Surrogate-model predictions for materials that may not exist.

We ran ML-r²SCAN+rVV10 on P63/mmc CuScO2(11-22) on I-42d AgAlS2(101) (remark: this method failed a lab check) and found that its work of interfacial separation is 1.66 J/m^2.
When orthorhombic AuCdNaS2 (space group Cmme) is calculated with ML-HSE06, the high-frequency dielectric constant ε_∞ is 5.44.
When a dilute Hf impurity in body-centered tetragonal In is calculated with ML-r2SCAN, the ΔH_sol (elemental solute reference) is 0.12 eV.
We ran ML-r²SCAN+rVV10 with HSE06 band edges on P-6m2 LiPd(10-10) on P-3m1 SnS2(0001) (remark: this method failed a lab check) and found that its n-SBH is 0.43 eV.
When monolayer SnO contacted by Zr (0001) is calculated with ML-r²SCAN+rVV10 with HSE06 band edges (remark: this method failed a lab check), the n-SBH is 1.61 eV.
When rhombohedral MgGeSnS (space group R3m) is calculated with ML-HSE06+SOC, the electron effective mass is 0.184 m_0.
We ran ML-r2SCAN on a neutral vacant platinum site (Va_Pt) in tetragonal PtPdSe2 (space group P42/m) (Pt-rich limit) and found that its formation energy is 1.87 eV.
We ran ML-r²SCAN+rVV10 with HSE06 band edges on C2/c CaAl4O7(110) on Fm-3m KCl(100), fit 2 and found that its band offset VBM(CaAl4O7) − VBM(KCl) is 0.90 eV.